Estimated by a model fitted to DFT

Compound; Method; Remark; Work of separation [J/m²]
cubic TaN(100)/InSb(100) stack; ML-estimated r2SCAN+rVV10; this method failed a lab check: work of separation; 1.1
Cs(111)/Sc₂C(101̄0) stack; ML-estimated r2SCAN+rVV10; -; 0.5